Properties predicted by machine learning for possibly hypothetical materials (not first-principles results).

crystal & symmetry & case & method & remark & result \\
\hline
amorphous Zr$_{0.77}$La$_{0.23}$O$_{1.89}$ & - & - & ML-r2SCAN with HSE06's shift & a learned potential made the glass; this method failed a lab check & estimated optical gap E$_{opt}$ from Tauc extrapolation 5.16 eV \\
Au$_2$Pb/Si (001), with segregated Li & - & - & ML-r2SCAN with HSE06 band edges & this method failed a lab check & n-type barrier height 0.54 eV \\
film of Cu (111) on ScPO$_4$ (100) & - & - & ML-r2SCAN+rVV10 with HSE06 band edges & - & n-type barrier height 2.10 eV \\
Ba$_7$GeAl$_6$O$_{18}$ & R$\bar{3}$ & at 300 K & ML-r2SCAN & - & κ$_{lat}$ without phonon-isotope scattering 1.62 W/m-K \\